Estimates, from a fitted model

# ML-estimated C33 [GPa]; ML-estimated average volume per atom [Å³]
F2 is 11.0, 15.2
Tb0.36Gd0.64 is 70, 33
CaIF is 20.7, 25
BrPrSe is 65, 29
Au2Si2Y is 205, 18.0
BiFe6MnP3 is 254, 12.8
B3GaO6 is 184, 9.0